{"formula": "β-Al2O3/β-AlGaO3 heterojunction, pseudomorphic on β-Al1.5In0.5O3(−201)", "xc": "an ML model of a dielectric-dependent hybrid + SOC", "remark": "this method failed a lab check", "valence band discontinuity ΔEv (positive if higher in β-Al2O3) [eV]": -0.3}
{"formula": "Al0.125Ga0.875As/AlAs0.4375Sb0.5625 on AlP(110)", "xc": "ML-HSE06 + SOC", "remark": "this method failed a lab check", "valence band discontinuity ΔEv (positive if higher in Al0.125Ga0.875As) [eV]": -0.4}